# Machine-learning estimates for possibly hypothetical materials

## ordered Cd₀.₅Hg₀.₅Te(110) slab (space group No. 122), from the bulk band edges
ML-r²SCAN+rVV10 results
VBM depth below vacuum: 5.26 eV

## HfPd₆Sr₂Sb (space group No. 164)
ML-DFT-r2SCAN results
plasma frequency: 3.02 eV

## Ti₅Rb₃Cs₂I₉Br₆ (space group No. 2)
ML-r²SCAN+rVV10 results
mh*: 13.4 m_e

## film of Hf₂Ni on InGaAs₂(001)
ML-DFT-r2SCAN results
interface energy: -0.14 J/m²

## cubic CdS(110) on top of NaBr(100)
ML-r²SCAN+rVV10 with HSE06 band edges results
VBM of CdS relative to NaBr: 1.09 eV

## CaLiAsS₄ (space group No. 62)
ML-r²SCAN+rVV10 results
remark: without LO-TO splitting
top zone-centre optical mode: 458 cm⁻¹

## ZrCu₂Te₂Se (space group No. 12)
ML-DFT-HSE06 results
predicted energy gap: 0.60 eV

## Fe₅V₃B₂S₇ (space group No. 140)
ML-DFT-r2SCAN results
rigidity modulus: 32.7 GPa